Neural-network predictions for known or invented materials (not first-principles results)

formula	space group	method	reflection dip wavelength λ$_{dip}$ [nm]
BaGaGeSiTl	P$\bar{3}$m1, #164	ML-DFT (r2SCAN)	549
CuInNi$_2$	I4/mmm, #139	ML-DFT (r2SCAN)	431
Ag$_4$GaZr$_3$	R$\bar{3}$m, #166	ML-DFT (r2SCAN)	460
In$_3$Nb$_{12}$Zn	P$\bar{3}$1m, #162	ML-DFT (r2SCAN)	461